Rough figures, taken from calculations and perturbed at random

Formula & Symmetry & System & Functional & Remark & Result \\
\hline
monoclinic HfO2 & P2_1/c & S-Cu pair (S_O–Cu_i) & approximate HSE06 & the host may rearrange around S_O–Cu_i(+8); S_O–Cu_i(+8) may not be converged; the host may rearrange around S_O(+6); S_O(+6) may not be converged; a level of S_O–Cu_i may be missing & binding energy E_b ((S_O-Cu_i)⁺⁸ formed from S_O⁺⁶ + Cu_i⁺², isolated defects minus complex) -2.41 eV \\
GaN & - & S-F pair (S_N–F_i) & approximate HSE06 & F_i can rearrange into a lower defect & binding energy E_b (neutral pair from neutral constituents, isolated defects minus complex) 3.14 eV \\
monoclinic ZrO2 & - & Mg-Y pair (Mg_Zr–Y_Zr) & approximate HSE06 & the host may rearrange around Mg_Zr–Y_Zr(+2); the host may rearrange around Mg_Zr(+1); the host may rearrange around Y_Zr(+1) & binding energy E_b ((Mg_Zr-Y_Zr)⁺² formed from Mg_Zr⁺¹ + Y_Zr⁺¹, isolated defects minus complex) 0.86 eV \\
alpha-Al2O3 & - & C-Si pair (C_Al–Si_Al) & approximate HSE06 & - & binding energy E_b (neutral pair from neutral constituents, isolated defects minus complex) 3.16 eV \\